Note: every value here is a machine-learned estimate of the named method's result; none was calculated or measured. Some random noise has been added.

For a system consisting of the complex formed when the Zr interstitial joins a complex of one vacancy and four Sn on adjoining lattice sites in silicon, the surrogate HSE06 incremental binding energy (separate cluster and interstitial minus the combined complex, all neutral) is 1.4 eV.
Result for Na substituting for Si as a nearest neighbour of substitutional W on the Ge site in SiGe, surrogate HSE06 level, pairing energy (isolated neutral defects minus neutral pair, positive if bound): 2.2 eV.
The value we adopt for the surrogate HSE06 interstitial detachment energy (cost of moving the added interstitial far from the cluster, all species neutral) of Au at an interstitial site added to the dopant-decorated vacancy SV in Ge is about 3.9 eV.
With the surrogate HSE06 functional, the trapping energy (energy released when the neutral cluster binds one more neutral interstitial) for interstitial S bound to a cluster of one Sn substituted next to a vacancy in Ge works out to 3.1 eV.
In surrogate HSE06, the capture energy (drop in energy on adding one neutral interstitial to the neutral cluster) associated with Ge containing interstitial S attached to a cluster of one Te substituted next to a vacancy is about 3.1 eV.
Our surrogate HSE06 estimate of the interstitial binding energy (relative to the existing neutral cluster and a distant neutral interstitial, positive if bound) for the defect in silicon made by adding an extra O atom between lattice sites to a vacancy with two S on neighbouring lattice sites is about 3.1 eV.
Surrogate HSE06 stepwise interstitial binding energy for the dopant-decorated vacancy InV in Si with Hf at an interstitial site attached (remark: all defects neutral): about 2.6 eV.
The surrogate HSE06 result for the defect-defect binding energy of one Pt atom in place of a host Si atom paired with C at a site normally held by Si at nearest-neighbour distance in SiGe, ordered as zinc blende (the real alloy is random) (remark: all defects neutral) is 0.7 eV.
Surrogate HSE06 puts the trapping energy (energy released when the neutral cluster binds one more neutral interstitial) for silicon containing interstitial Ti attached to a vacant site bordered by one Ga in substitutional positions at 2.9 eV.
Applied to the 1NN complex of substitutional P on the Ge site with one W atom in an interstitial position in SiGe, ordered as zinc blende (the real alloy is random), surrogate HSE06 gives the pair dissociation energy (energy needed to split the neutral pair into isolated neutral defects) as about 0.3 eV.
Within the surrogate HSE06 approximation, the neutral-interstitial binding energy for the defect in Ge (Fd-3m) made by adding interstitial Zn to a vacancy whose nearest neighbours include two N takes the value 3.8 eV.
Surrogate HSE06 | the Zn_Ge substitutional defect with Mg at a site normally held by Ge as its nearest neighbour in SiGe (F-43m) | complex binding energy (sum of the two neutral formation energies minus that of the neutral pair) | 0.6 eV
